Sn5In (R32) by ML-DFT (r2SCAN) => ε″ (interband, 5 eV) 2.19
C6H16I2N2Pd (C2/c) by ML-r2SCAN+rVV10 => predicted E_gap with SO coupling 1.83 eV